Neural-network predictions for real and hypothetical materials (not calculations):

formula  space group  theory  remark  result
MnCuO₂  R3̄m, no. 166  ML-DFT (r2SCAN)  -  r2SCAN electronic dielectric constant 7.66
largely disordered Hf₃Sn–Al₂O₃ interface, interfacial oxygen 7 nm⁻²  -  ML-DFT (r2SCAN)  a learned potential made the glass  unrelaxed work of adhesion 2.71 J/m²